Machine-learning estimates, not calculations

compound, symmetry, case, method, migration barrier [eV]
4H-silicon carbide, P63mc, "interstitial nitrogen diffusion, +2 charge state", ML-HSE06, 2.61
zinc-blende cadmium telluride, F-43m, "interstitial carbon diffusion, -1 charge state", ML-estimated r2SCAN, 0.74
zinc-blende ZnSe, F-43m, "interstitial tantalum diffusion, +3 charge state", estimated HSE06, 1.29
tetragonal stannous oxide, P4/nmm, "interstitial chromium diffusion, +3 charge state", ML-predicted HSE06, 0.98
zinc-blende ZnS, F-43m, "diffusion of the N_S-V_S complex, +1 charge state", ML-predicted r2SCAN, 1.92
HfO2, P21/c, "Cr migration by the interstitial mechanism, monoclinic, charge +2", ML-HSE06, 2.86
rock-salt zirconium mononitride, Fm-3m, diffusion of the Ba_N-V_N complex, ML-r2SCAN, 3.71
SiGe, F-43m, "Y migration by the interstitial mechanism, ordered zinc-blende, charge +3", ML-predicted r2SCAN, 1.57
bixbyite yttria, Ia-3, "diffusion of the Li_Y-V_Y complex, -5 charge state", surrogate r2SCAN, 1.78
rutile stannic oxide, P42/mnm, "interstitial chromium diffusion, +2 charge state", surrogate r2SCAN, 0.91
rock-salt magnesia, Fm-3m, "interstitial chlorine diffusion, +1 charge state", ML-predicted HSE06, 1.43
ZrO2, P42/nmc, "Se migration by the vacancy mechanism, tetragonal, on O's site, paired with a vacancy of O, charge +2", ML-HSE06, 1.88
rhombohedral lithium tantalate, R3c, "interstitial hydrogen diffusion, -1 charge state", ML-estimated r2SCAN, 0.72
zinc-blende boron arsenide, F-43m, "interstitial germanium diffusion, +1 charge state", ML-predicted HSE06, 1.86
NiSi, Pnma, "Pd migration by the vacancy mechanism, orthorhombic, on Si's site, paired with a vacancy of Si", ML-predicted r2SCAN, 1.83
TiO2, I41/amd, "Sb migration by the interstitial mechanism, anatase, charge -1", estimated r2SCAN, 0.99
zinc-blende aluminum arsenide, F-43m, "interstitial lanthanum diffusion, +3 charge state", ML-estimated r2SCAN, 1.5
ZnTe, F-43m, "Be migration by the interstitial mechanism, zinc-blende, charge +2", ML-r2SCAN, 0.57
cuprite copper(I) oxide, Pn-3m, "interstitial iron diffusion, +2 charge state", ML-estimated r2SCAN, 0.6
hexagonal boron nitride, P63/mmc, "diffusion of the Se_N-V_N complex, neutral", ML-HSE06, 6.06
wurtzite aluminum nitride, P63mc, "interstitial arsenic diffusion, +3 charge state", surrogate r2SCAN, 1.64
La2O3, P-3m1, "C migration by the interstitial mechanism, hexagonal, charge 0", estimated r2SCAN, 1.63
orthorhombic disilicon dinitride oxide, Cmc21, "interstitial tungsten diffusion, +3 charge state", ML-estimated r2SCAN, 1.12
ZrSiO4, I41/amd, "As migration by the interstitial mechanism, zircon-type, charge +3", estimated HSE06, 1.38